Machine-learning estimates, not calculations

| Formula | Space group | System | Method | Remark | Result |
|---|---|---|---|---|---|
| corundum (alumina) | - | nitrogen–cadmium complex (N_O–Cd_Al) | surrogate hybrid DFT (HSE06) | - | binding energy (positive if they attract) (Cd_Al(-1) + N_O(-1) → Cd_Al–N_O(-2)) -0.71 eV |
| beta-silicon nitride | - | titanium–tin complex (Ti_Si–Sn_Si) | surrogate hybrid DFT (HSE06) | shallow levels aren't counted | transition level above valence band (-1/-2) 4.51 eV |
| ZB gallium arsenide | - | vacancy–arsenic complex (V_As–As_Ga) | ML-estimated hybrid DFT (HSE06) | - | binding energy (positive if they attract) (between neutral defects) 1.72 eV |
| CuAu-I ordered In0.5Ga0.5As | - | fluorine–lithium complex (F_i–Li_In), an ordered alloy | surrogate hybrid DFT (HSE06) | - | binding energy (positive if they attract) (between neutral defects) 1.33 eV |
| BN | F-43m | Se migration by the interstitial mechanism, zinc-blende, charge +2 | estimated hybrid DFT (HSE06) | - | migration barrier 2.98 eV |
| orthorhombic disilicon dinitride oxide | No. 36 | palladium hopping between interstitial positions, q=+2 | ML-predicted DFT (r2SCAN) | - | migration barrier 0.57 eV |
| α-beryllium oxide | - | zirconium–fluorine complex (Zr_Be–F_O) | ML-hybrid DFT (HSE06) | shallow levels aren't counted | transition level above valence band (+3/+1) 4.87 eV |
| Cu2O | Pn-3m | C on O's site next to Mg on Cu's site | surrogate hybrid DFT (HSE06) | - | binding energy (positive if they attract) (C_O(-1) + Mg_Cu(0) → C_O–Mg_Cu(-1)) 1.26 eV |
| anatase TiO2 | I41/amd | Ga on Ti's site next to Sr on Ti's site | ML-estimated hybrid DFT (HSE06) | shallow levels aren't counted | transition level above valence band (0/-1) 0.97 eV |
| monoclinic ZrO2 | P21/c | Mn on Zr's site next to P on O's site | estimated hybrid DFT (HSE06) | - | binding energy (positive if they attract) (Mn_Zr(-1) + P_O(+5) → Mn_Zr–P_O(+4)) 2.86 eV |
| hafnon (hafnium silicate) | - | germanium–chlorine complex (Ge_Hf–Cl_O) | surrogate hybrid DFT (HSE06) | shallow levels aren't counted | transition level above valence band (-1/-3) 6.58 eV |
| α-quartz GeO2 | P3121 | C on O's site next to Te on O's site | surrogate hybrid DFT (HSE06) | - | binding energy (positive if they attract) (between neutral defects) 1.38 eV |
| bixbyite In2O3 | Ia-3 | As on In's site next to C on O's site | estimated hybrid DFT (HSE06) | shallow levels aren't counted | transition level above valence band (+6/+4) 1.25 eV |
| α-quartz SiO2 | P3221 | B on Si's site next to Sb on Si's site | estimated hybrid DFT (HSE06) | - | binding energy (positive if they attract) (B_Si(-1) + Sb_Si(+1) → B_Si–Sb_Si(0)) 1.48 eV |
| ordered Hf0.5Zr0.5O2 | No. 7 | beryllium–fluorine complex (Be_i–F_O), an ordered alloy | ML-predicted hybrid DFT (HSE06) | - | binding energy (positive if they attract) (F_O(-1) + Be_i(-2) → F_O–Be_i(-3)) 0.94 eV |
| 3C-silicon carbide | No. 216 | nitrogen–copper complex (N_i–Cu_Si) | ML-estimated hybrid DFT (HSE06) | - | binding energy (positive if they attract) (Cu_Si(0) + N_i(+2) → Cu_Si–N_i(+2)) 1.8 eV |
| InGaZnO4 | P2/m | Be on In's site next to interstitial Na, an ordered alloy | ML-estimated hybrid DFT (HSE06) | shallow levels aren't counted | transition level above valence band (+1/0) 0.45 eV |
| zinc blende Si0.5Ge0.5 | - | nitrogen–iron complex (N_i–Fe_i), an ordered alloy | surrogate hybrid DFT (HSE06) | - | binding energy (positive if they attract) (Fermi level at mid-gap) 1.01 eV |
| diamond-cubic germanium | No. 227 | barium hopping between interstitial positions, q=+2 | estimated DFT (r2SCAN) | - | migration barrier 1.36 eV |
| tetragonal tin monoxide | - | iron–titanium complex (Fe_i–Ti_Sn) | ML-predicted hybrid DFT (HSE06) | - | binding energy (positive if they attract) (Ti_Sn(0) + Fe_i(+1) → Ti_Sn–Fe_i(+1)) 0.19 eV |
| wurtzite AlN | P63mc | Fe on Al's site next to In on Al's site | surrogate hybrid DFT (HSE06) | shallow levels aren't counted | transition level above valence band (+1/0) 0.45 eV |
| diamond cubic silicon | No. 227 | silicon–beryllium complex (Si_i–Be_Si) | ML-estimated hybrid DFT (HSE06) | - | binding energy (positive if they attract) (between neutral defects) 4.19 eV |
| 2H-molybdenum disulfide | No. 194 | vacancy–arsenic complex (V_Mo–As_S) | surrogate hybrid DFT (HSE06) | - | binding energy (positive if they attract) (between neutral defects) 1.75 eV |
| monoclinic hafnium oxide | - | tellurium–lanthanum complex (Te_O–La_Hf) | surrogate hybrid DFT (HSE06) | - | binding energy (positive if they attract) (Fermi level at mid-gap) 0.58 eV |
| monoclinic gallium oxide | - | hydrogen–tellurium complex (H_i–Te_O) | estimated hybrid DFT (HSE06) | - | binding energy (positive if they attract) (Te_O(+2) + H_i(+1) → Te_O–H_i(+3)) -0.43 eV |
| SrTiO3 | I4/mcm | N migration by the interstitial mechanism, tetragonal, charge -3 | ML-estimated DFT (r2SCAN) | - | migration barrier 1.62 eV |
| rhombohedral perovskite lanthanum aluminate | - | niobium–beryllium complex (Nb_La–Be_La) | surrogate hybrid DFT (HSE06) | shallow levels aren't counted | transition level above valence band (0/-1) 4.02 eV |
| wurtzite GaN | P63mc | Sn on Ga's site next to interstitial Ni | ML-predicted hybrid DFT (HSE06) | shallow levels aren't counted | transition level above valence band (+3/+2) 0.18 eV |
| 2H-WS2 | P63/mmc | P on W's site next to interstitial O | ML-estimated hybrid DFT (HSE06) | - | binding energy (positive if they attract) (Fermi level at the valence band's top) 0.54 eV |
| zinc blende indium phosphide | No. 216 | lutetium–arsenic complex (Lu_In–As_In) | ML-predicted hybrid DFT (HSE06) | - | binding energy (positive if they attract) (As_In(+2) + Lu_In(0) → As_In–Lu_In(+2)) 0.08 eV |
| cubic scandium oxide | - | vanadium at an interstitial site paired with a lanthanum-for-scandium substitution | surrogate hybrid DFT (HSE06) | - | binding energy (positive if they attract) (La_Sc(0) + vanadium_i(+1) → La_Sc–vanadium_i(+1)) 0.28 eV |
| C-type yttrium oxide | - | silicon–lanthanum complex (Si_Y–La_Y) | estimated hybrid DFT (HSE06) | - | binding energy (positive if they attract) (between neutral defects) 0.23 eV |